- Ba2RuPb3C4O15: ML-estimated optical refractive index ~ 1.90
- CoBrO: ML-estimated highest phonon frequency ω_max ~ 771 cm⁻¹
- SmCd3In6BrO13: ML-estimated band gap ~ 3.52 eV
- BiNi2O2(AsO4): ML-estimated bulk modulus K ~ 87 GPa
- Ba5Au2O8 (F222, No. 22): ML-estimated temperature of fusion ~ 1875 K
- AlZn3InO6: ML-estimated electron effective mass ~ 0.250 m₀
- CsBe2BBr2O3 (R32, No. 155): ML-estimated lattice constant a ~ 4.476 Å
- NaBi3(ClO2)2: ML-estimated band gap ~ 3.69 eV
- Mn0.6Co1.4As2O7: ML-estimated dielectric constant ~ 6.2
- KSrGaSb2: ML-estimated thermal conductivity ~ 0.14 W m⁻¹ K⁻¹
- GeC12I2N4 [P21, No. 4]: ML-estimated high-frequency dielectric constant ~ 3.02
- ZrI4: ML-estimated heat of formation ~ -1.0 eV/atom